Within ML-r²SCAN, HfAu4Zn2 (R-3m) is found to have a formation energy per atom of -0.29 eV atom⁻¹.
Within ML-r²SCAN, ScZn2Al (Ama2) is found to have a shear modulus μ of 53 GPa.
Within ML-r²SCAN+rVV10, 1L arsenene supported on Pd(111) is found to have an unrelaxed work of separation W_sep of 2.00 J/m2.
Within ML-r²SCAN, 72ZrO2–14.3Ta2O5–13.7HfO2 glass (mol%) (remark: a learned potential made the glass) is found to have a dielectric constant κ (static) of 22.2.
Mn2Fe4Ni3C4 (Pm-3m) was studied in ML-r²SCAN, where its shear modulus μ equals 92 GPa.
Within an ML model of the study of a defect (r²SCAN, against HSE06's band edges), an interstitial hydrogen atom in SrTiO3 (Pm-3m) (remark: further charges may be stable) is found to have a defect formation energy (DFE) with EF at the center of the band gap, under defect-favoring growth conditions of 0.45 eV.
Within ML-r²SCAN+U, Cs6K4Na5Np2U3F40 (P-42m) is found to have a predicted Eg of 1.29 eV.
Within ML-HSE06, ScO(OH) (P21/m) is found to have an electronic contribution to the dielectric constant of 3.45.
Pb2AlOsO6 (Fm-3m) was studied in ML-r²SCAN, where its predicted Eg equals 0.00 eV.
Within ML-r²SCAN, AcIr4Ag8 (I4/mmm) is found to have a formation energy per atom of 0.01 eV atom⁻¹.
CaO2 (C2/m) was studied in ML-r²SCAN, where its electronic contribution to the dielectric constant equals 3.19.
HfAu4Zn5 (P4/mmm) was studied in ML-r²SCAN, where its plasma frequency ωp equals 6.50 eV.
O-doped Rh at 800 K was studied in ML-r²SCAN, where its GB segregation free energy equals -1.13 eV.
Within ML-r²SCAN+rVV10 with HSE06 band edges, tetragonal CsN3(112) on top of PbFCl-type LaSF(001) is found to have a valence band offset Ev(CsN3) − Ev(LaSF) of -0.54 eV.
64.8In2O3–20.4Ga2O3–14.8ZnO glass (mol%) was studied in ML-r²SCAN (remark: a learned potential made the glass), where its dielectric constant κ (static) equals 15.1.
the IrGe–β-Ga2O3(100) interface was studied in ML-r²SCAN with HSE06 band edges (remark: this method failed a lab check), where its n-type barrier height equals 0.59 eV.
amorphous Al45Hf40Si15 oxide was studied in ML-r²SCAN with HSE06's shift (remark: a learned potential made the glass; this method failed a lab check), where its predicted E_Tauc equals 5.89 eV.
Within ML-r²SCAN+rVV10, 1L PtSe2 supported on Rh(110) is found to have an unrelaxed work of separation W_sep of 1.98 J/m2.
Mn2O(GaO3) (P21/c) was studied in ML-r²SCAN+U, with HSE06's ε∞, where its static dielectric constant κ equals 12.6.
An oxygen-on-arsenic antisite defect in Ba4As2O (I4/mmm) (at the allowed chemical potentials that minimize its formation energy) was studied in ML-r²SCAN+rVV10 with HSE06 band edges (remark: further charges may be stable), where its formation energy for EF in the middle of the band gap equals 1.03 eV.
Within ML-r²SCAN+rVV10, 65TiO2–35SiO2 glass (mol%) (remark: a learned potential made the glass) is found to have an elastic modulus (E) of 86 GPa.
defect chalcopyrite ZnAl2Te4(100) on top of half-Heusler LiZnP(110) was studied in ML-r²SCAN+rVV10 with HSE06 band edges, where its valence band offset Ev(ZnAl2Te4) − Ev(LiZnP) equals -1.33 eV.
the TiIr3–AlAs(001) interface was studied in ML-r²SCAN with HSE06 band edges (remark: this method failed a lab check), where its n-type barrier height equals 0.87 eV.
Within ML-r²SCAN, a (201) slab of LaN (P-421m) (from the bulk band edges) is found to have an ionization potential of 2.43 eV.